A fitted model's guesses for materials that may not exist (not first-principles results):

Task: estimate the ML-r²SCAN result for Hg6Ti2O7 (mercury titanium oxide) in C2/m, monoclinic (at a temperature of 300 K).
Answer: phonon thermal conductivity 1.84 W/(m K)

Q: What does ML-r²SCAN give for Cs2Ni3S4 (cesium nickel sulfide) in Fmmm, orthorhombic (at a temperature of 300 K)?
A: The phonon thermal conductivity is 3.36 W/(m K).